Note: every value here is a machine-learned estimate of the named method's result; none was calculated or measured. Some random noise has been added.

Going by estimated HSE06, the pair binding energy (energy of the isolated neutral defects minus that of the neutral pair) for a pair of adjacent defects in germanium comprising substitutional Ti and substitutional Mo on the Ge site should be 0.72 eV.
For reference, the estimated HSE06 defect binding energy (pair and separate parts all uncharged, positive means bound) for interstitial N next to Zr occupying one Si site in SiGe, ordered as zinc blende (the real alloy is random) is 1.9 eV.
If estimated HSE06 is used for Ag at an interstitial site as a nearest neighbour of the Sb_Si substitutional defect in silicon, the resulting binding energy (neutral pair relative to its separate neutral parts, positive if bound) is 0.03 eV.
Our estimated HSE06 estimate of the binding energy (cost of moving the two defects far apart, all species neutral) for a vacant Si site and the Au_Si substitutional defect on neighbouring sites in SiGe, ordered as zinc blende (the real alloy is random) is about 1.4 eV.
Estimated HSE06 pair binding strength (energy by which the neutral pair lies below its separate neutral constituents) for substitutional Pt on the Si site immediately neighbouring a substitutional Br atom in Si (Fd-3m): 1.90 eV.
Checked the estimated HSE06 binding energy (energy released when two neutral defects form a neutral pair) for the 1NN complex of an interstitial H atom with substitutional Li on the Ge site in Ge (Fd-3m) and got 1.9 eV.
Result for a single B interstitial trapped by a vacancy with three N on neighbouring lattice sites in Si (Fd-3m) (remark: all defects neutral), estimated HSE06 level, stepwise interstitial binding energy: 2.8 eV.
